Predictions of a model fitted to DFT for materials that may not exist (not calculations):

Calculations on the Al₀.₁₂₅Ga₀.₈₇₅As₀.₃₇₅Sb₀.₆₂₅/SiGe (6.25% Ge) heterojunction, (001) orientation, at the in-plane lattice constant of Si₀.₇₅Ge₀.₂₅ with ML-HSE06 + spin-orbit coupling (remark: this method failed a lab check) yield a hole barrier from the first layer into the second of 1.03 eV.
With ML-HSE06 + spin-orbit coupling, we obtain for the Zn₀.₉₃₇₅Cd₀.₀₆₂₅Se₀.₆₂₅Te₀.₃₇₅/Al₀.₀₆₂₅Ga₀.₉₃₇₅As₀.₅₆₂₅Sb₀.₄₃₇₅ heterojunction, (110) orientation, at the in-plane lattice constant of InP (remark: this method failed a lab check) a hole barrier from the first layer into the second of -0.85 eV.